ML-HSE06 predicts that antisite As on the S sublattice in orthorhombic Al5As3S3 (space group Pmm2) (remark: further charges may be stable) has a transition level above valence band (0/-1) of 0.85 eV.
ML-r2SCAN with HSE06 band edges predicts that Sr on Ba's site in BaGe2O5 (space group Cmce) (in the growth that favours it most) (remark: further charges may be stable) has a formation energy with Fermi level in mid gap of 0.12 eV.
ML-r2SCAN+rVV10 predicts that SiO2(101) [I-42d] on top of K2SiF6(111) (remark: this method failed a lab check) has a work of separation of 0.47 J/m².
ML-r2SCAN+rVV10 gives a stack of two Cu2As4Te3Cl2 monolayers (remark: this method failed a lab check) a work of separation of 0.331 J/m².
ML-r2SCAN+rVV10 gives a (11-20) slab of rhombohedral NaInSnN2 (space group R3m) a surface energy of 1.24 J/m².
ML-r2SCAN gives rhombohedral Sc2Al4C5 (space group R-3m) a bulk modulus of 170 GPa.
ML-r2SCAN+rVV10 predicts that orthorhombic CsCuO2 (space group Cmcm) has a hole mass of 2.92 m_e.
ML-r2SCAN+rVV10 predicts that RbI(100) on top of CuAu3(111) (remark: this method failed a lab check) has a work of separation of 0.53 J/m².
ML-r2SCAN predicts that a (1 0 1) slab of tetragonal Mn2IrPd (space group P4/mmm) has a work function of 4.34 eV.
ML-DD-RSH-CAM gives Na incorporated on the Cs sublattice in monoclinic CsInSb4 (space group C2) (remark: further charges may be stable) a transition level above valence band (0/-1) of 1.34 eV.
ML-r2SCAN predicts that monoclinic Mg9ScHf8N18 (space group C2/m) has a shear modulus of 138 GPa.
ML-r2SCAN+rVV10 predicts that LaNi2(110) on top of RbI(110) (remark: this method failed a lab check) has a work of separation of 0.57 J/m².